Neural-network predictions for real and hypothetical materials

[ML-r²SCAN] CeFePd [P6̄2m, No. 189]: magnetisation = 0.22 T